Machine-learning estimates, not calculations

- c-boron nitride, substitutional Sc on the B site adjacent to substitutional Ga on the B site: estimated HSE06 Eb for Ga_B⁰ + Sc_B⁰ -> (Ga_B–Sc_B)⁰ (positive = bound) -0.24 eV
- beta-gallium(III) oxide [No. 12], substitutional Ti on the Ga site adjacent to substitutional Fe on the Ga site: surrogate HSE06 (remark: shallow levels aren't counted) (0/+1) thermodynamic transition level above the valence band edge 3.28 eV